Estimates for ideal, clean interfaces

With ML-r²SCAN+rVV10, we obtain for the rhombohedral Bi(01-12)/orthorhombic P2O5(100) interface (remark: this method failed a lab check: work of separation) a W_sep of 0.16 J m⁻².
Calculations on the rhombohedral LiPb(11-20)/orthorhombic Zn2SnO4(010) [spinel (110)] interface with ML-r²SCAN+rVV10 (remark: this method failed a lab check: work of separation) yield a W_sep of 1.99 J m⁻².
With ML-r²SCAN+rVV10, we obtain for the rock-salt PaN(100)/hexagonal Hf2S(0001) interface a W_sep of 2.72 J m⁻².
With ML-r²SCAN+rVV10, we obtain for the orthorhombic ZrGe2(010)/tetragonal HfH2(101) interface a W_sep of 2.64 J m⁻².
With ML-r²SCAN+rVV10, we obtain for the tetragonal FePt(001)/orthorhombic IrSi(011) interface a W_sep of 3.7 J m⁻².
With ML-r²SCAN+rVV10, we obtain for the Be(0001)–IrSi(011) (MnP structure) interface (remark: this method has passed no lab check, and failed one on pairs that react) a W_sep of 2.86 J m⁻².
Calculations on the fcc Pd(111)/cubic LaMg(110) interface with ML-r²SCAN+rVV10 yield a W_sep of 4.08 J m⁻².
Calculations on the hexagonal Zr(0001)/hexagonal Nb2AlC(0001) interface with ML-r²SCAN+rVV10 yield a W_sep of 4.8 J m⁻².
With ML-r²SCAN+rVV10, we obtain for the Y(0001)–HfSi(210) (FeB structure) interface (remark: this method has passed no lab check, and failed one on pairs that react) a W_sep of 2.65 J m⁻².
With ML-r²SCAN+rVV10, we obtain for the fcc Ag(110)/delafossite PtCoO2(01-12) interface a W_sep of 1.64 J m⁻².
Calculations on the tetragonal Ag2BaGeS4(001)/cubic SrTe(100) interface with ML-r²SCAN+rVV10 yield a W_sep of 0.66 J m⁻².
With ML-r²SCAN+rVV10, we obtain for the CsCl-type PrHg(110)/orthorhombic NdGaO3(110) interface (remark: this method failed a lab check: work of separation) a W_sep of 1.76 J m⁻².